At the ML-r2SCAN+rVV10 with HSE06 band edges level, the palladium(111)/zinc-blende boron nitride (100) contact (remark: this method failed a lab check) shows an n-type barrier height of 3.76 eV.

At the ML-r2SCAN, quasi-harmonic to first order level, SnGaPt [F-43m] shows an αV/3 at 300 K (r2SCAN) of 12.5 ppm/°C.